Calculated results with some random noise added

1. wurtzite GaN, Li substituting for Ga beside Be on the Ga site: approximate HSE06 E(-2/-3) − E_VBM 2.54 eV
2. HfZrO4 (Pc), one N atom in place of a host O atom adjacent to substitutional Ga on the Hf site, an ordered alloy: approximate HSE06 charge-neutral pair binding energy 1.52 eV
3. monoclinic ZrO2, Si_Zr substitution: approximate HSE06 0/-1 charge-state transition energy above the VBM 4.51 eV
4. α-Al2O3, complex of a H atom at an interstitial site and a H interstitial: approximate HSE06 ε(+2/0) − E_V 3.86 eV
5. HfSiO4 (I41/amd), oxygen vacancy: approximate HSE06 0/-2 level, VBM-referenced 6.48 eV
6. diamond-cubic Ge, P_Ge-Sb_Ge complex: approximate HSE06 binding energy (Fermi level at the conduction band's bottom) 0.04 eV
7. zinc-blende ZnS, nearest-neighbour configuration of a vacancy on the S sublattice and a single S vacancy: approximate HSE06 binding energy when E_F lies at mid-gap 0.16 eV
8. bixbyite In2O3, Hf_In substitutional defect and the F interstitial side by side: approximate HSE06 (remark: Hf_In–F_i can rearrange into a lower defect; F_i can rearrange into a lower defect) stabilization energy of the pair in Hf_In(+1) + F_i(0) → Hf_In–F_i(+1) 0.82 eV
9. silicon, complex of arsenic at a silicon site and a fluorine atom at an interstitial site: approximate HSE06 defect-pair binding energy for As_Si(+1) + F_i(+1) → As_Si–F_i(+2) -0.33 eV
10. bulk 2H-WS2, first-neighbour pair formed by C occupying one S site and Nb on the W sublattice: approximate HSE06 defect-pair binding energy for C_S(-1) + Nb_W(-1) → C_S–Nb_W(-2) -0.92 eV
11. ferroelectric orthorhombic HfO2, tantalum atom occupying a hafnium site next to an Y_Hf substitution: approximate HSE06 binding energy of the -1 complex 0.6 eV
12. alpha-quartz SiO2, B_Si-F_i complex: approximate HSE06 (remark: B_Si–F_i(0) can rearrange into a lower defect; B_Si–F_i can rearrange into a lower defect) E(0/-1) − E_VBM 3.67 eV
13. rutile GeO2, O vacancy paired with the O vacancy: approximate HSE06 fixed-charge binding energy (q = 0) 1.14 eV
14. 4H-carborundum, Si-site vanadium neighboring Si-site Be: approximate HSE association energy ((Be_Si–vanadium_Si)^1- formed from Be_Si^1- + vanadium_Si^0, > 0 is attractive) 0.94 eV
15. Rh (Fm-3m), O_i, fcc: approximate r2SCAN activation energy for migration (in all three dimensions) 1.41 eV
16. zinc-blende GaAs, As vacancy directly beside substitutional Mg on the Ga site: approximate HSE06 +2/0 ionization level above the VBM 0.08 eV